tetragonal Nb$_{3}$Si$_{2}$(100) grown on hexagonal MoP(0001) by ML-r2SCAN+rVV10 (remark: this method failed a lab check) → work of separation 4.71 J m⁻²
hexagonal VP(10-10) grown on trigonal HfSe$_{2}$(0001) by ML-r2SCAN+rVV10 (remark: this method failed a lab check) → work of separation 0.29 J m⁻²